Within ML-r2SCAN+rVV10, C₁₈H₃₂N₈O₆PtSe₄ in P1̄ is found to have an average electron effective mass of 4.9 m₀.